Machine-learning estimates, not calculations

At the ML-predicted r²SCAN level, Sn_i migration in YF3 (space group Pnma) (orthorhombic, q = 0) shows a migration barrier of 0.7 eV.

According to ML-predicted r²SCAN, N_i migration in Y3Al5O12 (space group Ia-3d) (garnet, q = -3) has a migration barrier of 1.45 eV.

According to ML-estimated r²SCAN, Ni_i migration in ZrO2 (space group P21/c) (monoclinic, q = +1) has a migration barrier of 2.51 eV.

At the ML-r²SCAN level, diffusion of the Si_Ge-V_Ge complex in Ge (space group Fd-3m) (diamond-cubic, q = -1) shows a migration barrier of 0.98 eV.